Output of a DFT surrogate for possibly hypothetical materials:

With ML-DD-RSH-CAM, we obtain for La on N's site in ScLa3N4 in Cm (remark: further charges may be stable) a (0/1−) thermodynamic transition level above the valence band edge of 1.98 eV. Calculations on Ba5ZnO6 in P3m1 with ML-r2SCAN yield an average lattice thermal conductivity κL at 300 K without isotope scattering (Boltzmann transport equation, r2SCAN) of 1.37 W m⁻¹ K⁻¹. Calculations on a neutral S vacancy in Sc3InS6 in #146 (S-rich conditions) with ML-r2SCAN yield a formation energy of 2.99 eV. With ML-HSE06+SOC, we obtain for the GaAs/In0.6875Ga0.3125P heterojunction, pseudomorphic on As(110) (remark: this method failed a lab check) a valence band discontinuity ΔEv (positive if higher in GaAs) of 0.36 eV. Calculations on CsRaMg2GeS5 in #1 with ML-HSE06 yield an estimated energy band gap of 2.69 eV. Calculations on Na3Cd2PaS6 in #166 (evaluated at temperature T = 300 K) with ML-r²SCAN+rVV10 yield a kL (no isotope scattering) of 1.81 W m⁻¹ K⁻¹. Calculations on ReTa on amorphous HfO2 with ML-r2SCAN (remark: a learned potential made the glass; this method failed a lab check) yield a gate electrode EWF of 3.82 eV. With ML-r2SCAN, we obtain for ErMoC2 in #62 a bulk modulus B0 of 214 GPa. Calculations on an amorphous SiO2–HfO2 dielectric stack incorporating a layer of Be–V–O with cation fractions of 50% Be and 50% V with ML-r2SCAN (remark: a learned potential made the glass; this method failed a lab check; the HfO2 is largely crystalline) yield a threshold voltage shift of -0.007 V. With ML-r2SCAN, we obtain for Y2AmAl3O9 in #11 (remark: without LO-TO splitting) a maximum zone-center phonon frequency (no LO-TO splitting) of 779 1/cm. Calculations on the La2CP(001) surface in #1 with ML-r2SCAN yield a specific surface energy of 0.82 J m⁻². Calculations on BaSi(BO3)2 in #148 with ML-r²SCANh yield an electronic part of the relative permittivity (εel) of 2.94.